Surrogate-model predictions

- Cmcm MgTi2O5(001) on Fd-3m Ge(100): ML-predicted r2SCAN+rVV10 work of separation 0.76 J/m²
- Fm-3m SrS(100) on R-3m LiCoO2(10-14): ML-predicted r2SCAN+rVV10 work of separation 0.7 J/m²
- Pnma CsPbBr3(010) on Pm-3m BaSnO3(100): ML-predicted r2SCAN+rVV10 work of separation 1.19 J/m²
- Pm-3n V3Ge(110) on I4/mmm MoSi2(001): ML-predicted r2SCAN+rVV10 work of separation 4.79 J/m²
- P6422 TaSi2(0001) on Pm-3m LiTl(111): ML-predicted r2SCAN+rVV10 work of separation 1.95 J/m²
- Pm-3m ThTe(110) on Fm-3m Mg2Si(110): ML-predicted r2SCAN+rVV10 (remark: this method failed a lab check: work of separation) work of separation 1.13 J/m²
- Pnma SrRuO3(010) on P63/mmc AuSn(10-10): ML-predicted r2SCAN+rVV10 work of separation 1.51 J/m²
- I4/mmm ZrH2(101) on Pbcn CaNb2O6(100): ML-predicted r2SCAN+rVV10 (remark: this method failed a lab check: work of separation) work of separation 0.36 J/m²
- Pm-3m LiTl(110) on Fm-3m Ir2P(111): ML-predicted r2SCAN+rVV10 work of separation 2.41 J/m²
- Fm-3m NaCl(100) on I-42d ZnGeP2(110): ML-predicted r2SCAN+rVV10 work of separation 0.28 J/m²
- I4/mcm Ta5Si3(211) on I4/mmm Ba2ZrS4(001): ML-predicted r2SCAN+rVV10 (remark: this method failed a lab check: work of separation) work of separation 1.34 J/m²
- P3121 GeO2(10-11) on Fm-3m CdO(100): ML-predicted r2SCAN+rVV10 work of separation 2.02 J/m²